Crystal; Symmetry; System; Theory; Remark; Result
In4(C2S6)3(001) slab; C2, monoclinic; from the bulk band edges; ML-HSE06; -; ionization potential 6.73 eV
melt-quenched amorphous Si18.6Ca17.4B4.4O56.7N3; -; -; ML-r2SCAN; a learned potential made the glass; static dielectric constant 8.3
Rh3InAl2; P4/mmm; Rh migration by the interstitial mechanism, path: the easiest; ML-r2SCAN on a learned potential's paths; -; migration barrier 0.30 eV
BAu3Se6; P-3; -; ML-HSE06, on the structure from PBE0; -; electronic permittivity in HSE06 12.4
potassium thallium zirconium fluoride (KTlZrF6); I4_1/amd, tetragonal; (101) facet; ML-r2SCAN; -; surface energy 0.26 J/m²
interface of Cd0.5625Zn0.4375Se with Hg0.375Zn0.625S0.3125Te0.6875, strained to Zn0.25Cd0.75Se (001); -; -; ML-HSE06 + spin-orbit coupling; this method failed a lab check; electron barrier from the first layer into the second -0.01 eV
calcium platinum germanide (CaPtGe2); Cmcm, orthorhombic; -; ML-r2SCAN; -; plasma frequency 4.84 eV
LaGdO3 (lanthanum gadolinium oxide); R-3c, rhombohedral; -; ML-r2SCANh; -; static permittivity 39.6
BaNiBi; Pbcm; -; ML-r2SCAN; -; energy of formation -0.52 eV per atom
a-Al2O3 with a Tl3In metal gate; -; -; ML-r2SCAN; a learned potential made the glass; unrelaxed work of separation 0.31 J/m²
Ru (ruthenium metal); P6_3/mmc, hexagonal; isolated Au solute atom; ML-r2SCAN; -; heat of solution from its element 1.45 eV
Mg2Cd2In2SiTe9; P2/c, monoclinic; missing In atom (v_In); ML-HSE06; further charges may be stable; transition level above valence band (0/-1) 0.58 eV